ML-r2SCAN on a learned potential's paths gives germanium interstitial migration in Ba3V2Ge4 (C2/m, #12) (path: the easiest) a barrier height for migration of 0.59 eV.
ML-r²SCAN predicts that La2Ga3Ir4Rh3 (Pm) has a ħω_p of 3.38 eV.
an ML model of a dielectric-dependent hybrid + SOC gives the YxBi1−xScO3 (x = 0.5)/SrGeO3 interface on LaScO3(001) (remark: this method failed a lab check) a valence band offset E_v(first layer) − E_v(second layer) of 0.63 eV.
ML-r²SCAN predicts that the (120) surface of In2SbAs (Pmn21) has a VBM depth below vacuum of 4.86 eV.
ML-r2SCAN+rVV10 gives the (130) surface of Li2LaYTe4 (Cmmm) a surface energy per unit area of 0.46 J/m^2.
ML-r2SCAN+rVV10 with HSE06 band edges gives interstitial Zn in K2Np2ZnAgSe6 (Pmm2) (remark: further charges may be stable) a transition level ε(+/0) measured from the VBM of 1.08 eV.
ML-r2SCAN+U and HSE06 predicts that HfNi3Pt4O14 (P21) has an optical permittivity ε_opt of 8.9.
ML-r²SCAN gives Ti4MoN4O2(10-1) (P21, #4) a workfunction of 3.18 eV.
ML-r2SCAN with HSE06 band edges predicts that a Pt2Sn3/Si(100) Schottky junction, with S segregation (remark: this method failed a lab check) has a barrier height Φ_Bn of 0.56 eV.
ML-r²SCAN predicts that a dilute Ru dopant in Sn (Fd-3m, #227) has a solution energy relative to the elemental solute of 2.07 eV.
ML-r2SCAN with HSE06 band edges gives a HfB2/diamond(111) Schottky junction (remark: this method failed a lab check) a barrier height Φ_Bn of 4.35 eV.
ML-r2SCAN with HSE06 band edges predicts that an antimony atom occupying a germanium lattice site in Ba2Ge (Pnma, #62) (remark: further charges may be stable) has a transition level ε(+/0) measured from the VBM of 0.31 eV.
ML-r2SCAN+rVV10 with HSE06 band edges predicts that the fcc Al(111)/YZnBi(110) [F-43m] contact (remark: this method failed a lab check) has a barrier height Φ_Bn of 0.21 eV.
ML-r²SCAN gives Sr2VZnN (P-4m2, #115) a predicted band gap of 0.00 eV.
ML-r2SCAN+rVV10 with HSE06 band edges predicts that the hexagonal Zr5Ge3(10-10)/chalcopyrite MgGeAs2(001) contact (remark: this method failed a lab check) has a barrier height Φ_Bn of 0.86 eV.
an ML model of the study of a defect (r2SCAN, against HSE06's band edges, with one trapped carrier's self-interaction removed) gives P on Se's site in MgZn3Se4 (P-43m) (remark: further charges may be stable) a defect formation enthalpy at mid-gap E_F under the growth conditions most favourable to the defect of 0.74 eV.
ML-r2SCAN with hybrid band edges gives a GaN channel with a Lu2Zn2O5 dielectric (remark: a learned potential made the glass; this method failed a lab check) a conduction band offset (CBO, the insulator relative to the semiconductor) of 0.31 eV.
ML-r²SCAN gives GaP3N6 (P43212) an optical permittivity ε_opt of 4.46.
ML-r2SCAN with HSE06 band edges gives a MgAg/H-terminated diamond(111) Schottky junction (remark: this method failed a lab check) a barrier height Φ_Bn of 4.55 eV.
ML-r2SCAN with HSE06 band edges gives a TaCr2/ZnO(000-1) Schottky junction (remark: this method failed a lab check) a barrier height Φ_Bn of 0.27 eV.
ML-r2SCAN+rVV10 gives cubic ScSb(100) grown on hexagonal Cd(10-10) (remark: this method failed a lab check) a separation work of 0.87 J/m^2.
ML-r²SCAN gives amorphous 34.2Al2O3–53.7SiO2–12.1TiO2 (mol%) (remark: a learned potential made the glass) an energy of formation per atom of -3.03 eV per atom.
an ML model of the study of adsorption in HSE06 (starting from r2SCAN's structures) predicts that the (210) surface of LaAu (Pm-3m) has an OH adsorption energy (HSE06) of -2.01 eV.
ML-r2SCAN+rVV10 with HSE06 band edges gives the cubic ScAl3(110)/marcasite-type OsSb2(010) contact (remark: this method failed a lab check) a barrier height Φ_Bn of 0.09 eV.
ML-r2SCAN+rVV10 gives amorphous Si96Nb4 oxide (remark: a learned potential made the glass) a Young's modulus (Y) of 66 GPa.
ML-HSE06 predicts that the (010) surface of CsRb2TlSe4 (C2221) (from the bulk band edges) has a VBM depth below vacuum of 3.97 eV.
ML-r²SCAN predicts that the Pt–Te antisite pair in PtAuTiTe6 (P312, #149) (charge: 0) has an E_f (close antisite pair) of 1.62 eV.
ML-r2SCAN+rVV10 predicts that SrGdMgFeO6 (Cm, #8) has a formation energy of -2.73 eV per atom.
ML-HSE06 gives amorphous 66.3SiO2–26.7MgO–7Y2O3 (mol%) (remark: a learned potential made the glass) a predicted electronic band gap taking tail states into account of 5.67 eV.
ML-r2SCAN+rVV10 predicts that ordered BaI1.5Cl0.5 (C2/m, #12) has an effective mass of a hole (m*_h) of 2.43 m₀.
ML-r²SCAN gives K2NaScBr6 (Fm-3m, #225) a formation energy of -1.92 eV per atom.
ML-r²SCAN gives La4AlO3(10-10) (P63/mmc, #194) a surface energy per unit area of 0.84 J/m^2.